Estimates, from a fitted model

Columns: ML-estimated Young's modulus [GPa]; ML-estimated formation energy [eV per atom]
V2Ga4O11 | 143 -2.28
CsNiBi2PO7 | 70 -1.80
In0.05Ti0.95 | 121 -0.06
Nd2C2O7 | 109 -2.78
LaDy2NbO7 | 186 -3.64
Y5Mg5Al12Pd4Si6 | 142 -0.63
Ca11In3C8 | 77 -0.28
Mn3NbZn5 | 151 -0.17
Ti2V2Ba3Se | 35.5 -0.37
Ti17Ge31 | 210 -0.50
Ti0.13Nb0.87C | 500 -0.76
Rb3C3F5Te | 19.9 -1.75
MgPr2Ni0.8Mn1.2 | 57 -0.15
Zr0.3Nb0.7C0.964 | 467 -0.84
Fe4In11 | 116 -0.02
Ti0.41Li0.59B2 | 315 -0.61
CTa0.94V0.06 | 513 -0.72
HfPtTaTiZrC5 | 329 -0.75
Al6Si | 77 -0.02
CaMnN2 | 203 -0.89
TiAlMoO6 [P312] | 296 -2.79
Mn3SrSn | 85 -0.23
Nd0.08Sc0.92Si2 [P63/mmc] | 157 -0.57
Zr4AlO3 | 218 -2.30
Ru1.89Mn0.11FeGe | 253 -0.22
Al0.8Cr2Fe0.2 | 232 -0.12
ZrB2C2 | 345 -0.56
F | 8.9 -0.22
Ta0.33Fe0.22Al0.36Sn0.09 | 234 -0.32
CeB5 | 294 -0.60
NiO2 | 136 -0.77
Sr(HO)2 | 48.4 -2.01